Surrogate-model predictions

3C-SiC [F-43m], 1NN complex of one Cl atom in an interstitial position with a single N interstitial | ML-HSE06 | binding energy of the pair in charge state 0: 2.26 eV
polar orthorhombic HfO2, complex of substitutional N on the O site and a single Hf vacancy at nearest-neighbour separation | estimated HSE06 | binding energy of the complex formed via N_O(-1) + v_Hf(-2) → N_O–v_Hf(-3): 1.45 eV
theta-Al2O3, empty Al lattice site as a nearest neighbour of the Cu-on-Al substitution | ML-HSE06 (remark: shallow levels aren't counted) | -2/-3 thermodynamic level (from VBM): 2.3 eV
ZrO2 [P21/c], interstitial B diffusion, monoclinic, charge +1 | estimated r2SCAN | long-range migration barrier: 1.19 eV
diamond cubic Si [Fd-3m], nearest-neighbour configuration of F on the Si sublattice and a single Sn atom replacing Si | ML-predicted HSE06 | energy gain upon F_Si(+2) + Sn_Si(0) → F_Si–Sn_Si(+2): 0.77 eV
HfZrO4 [Pc], F_O-Co_i complex, an ordered alloy | surrogate HSE06 (remark: shallow levels aren't counted) | +2/+1 ionization level above the VBM: 4.02 eV
wurtzite GaN [P63mc], F_i interstitial beside C at a Ga site | ML-HSE06 | binding energy for C_Ga(+1) + F_i(+1) → C_Ga–F_i(+2): 1.43 eV
SiO2 [P3221], +5 state of mobile interstitial P, α-quartz | ML-estimated r2SCAN | activation energy for migration: 1.97 eV